ML-r2SCAN gives Pd2Cu3 (P6_3/mmc, #194) an ωp of 5.9 eV. ML-r2SCAN predicts that the (010) face of Ni2In2Ga (P1, #1) has a work function Φ of 4.4 eV. ML-r²SCAN with HSE06 band edges predicts that a Mo-site vacancy in MgCuMo2PO10 (P2, #3) (remark: further charges may be stable) has an acceptor ionization energy (0/-) of 0.5 eV. ML-r2SCAN predicts that Rh in Cu at 850 K has a ΔG_seg at grain boundaries of -0.1 eV.